Surrogate-model predictions

{"formula": "fcc Au (110)/monoclinic TaON (100) interface", "xc": "ML-r2SCAN+rVV10", "remark": "this method failed a lab check: work of separation", "work of separation [J/m²]": 0.87}
{"formula": "Ni (111) in contact with BeO (11−20)", "xc": "ML-r2SCAN+rVV10", "remark": "this method failed a lab check: a work of adhesion's change between two substrates", "work of separation [J/m²]": 0.91}
{"formula": "monoclinic ZnWO4 (110)/hexagonal Nd2O3 (0001) interface", "xc": "ML-r2SCAN+rVV10", "work of separation [J/m²]": 1.55}
{"formula": "cubic LaNi2 (110)/fcc Pt (111) interface", "xc": "ML-r2SCAN+rVV10", "work of separation [J/m²]": 4.11}
{"formula": "Pd (001) in contact with MoO2 (010)", "xc": "ML-r2SCAN+rVV10", "remark": "this method has passed no lab check, and failed one on pairs that react", "work of separation [J/m²]": 1.55}
{"formula": "triclinic Ca2V2O7 (100)/hexagonal CdS (11-20) interface", "xc": "ML-r2SCAN+rVV10", "work of separation [J/m²]": 0.79}
{"formula": "rock-salt CdO (100)/cubic LaN (100) interface", "xc": "ML-r2SCAN+rVV10", "work of separation [J/m²]": 1.32}
{"formula": "Fm-3m Cu(100) on I-42d SiO2(001)", "xc": "ML-r2SCAN+rVV10", "remark": "this method failed a lab check: work of separation", "work of separation [J/m²]": 1.62}